Estimates for ideal, clean interfaces

At the ML-r²SCAN+rVV10 level, an Ir (110)/BeO (11-20) junction (remark: this method failed a lab check: work of separation) shows a work of separation (WoS) of 1.11 J m⁻². According to ML-r²SCAN+rVV10, a PdCoO2 (01-12)/W2C (010) junction has a work of separation (WoS) of 3.38 J m⁻². According to ML-r²SCAN+rVV10, Si-terminated A15-type Mo3Si (110) with a Hf (0001) overlayer (remark: this method has passed no lab check, and failed one on pairs that react) has an interfacial cleavage energy of 4.08 J m⁻². According to ML-r²SCAN+rVV10, a WN (10-10)/RuAs2 (010) junction (remark: this method failed a lab check: work of separation) has a work of separation (WoS) of 1.1 J m⁻².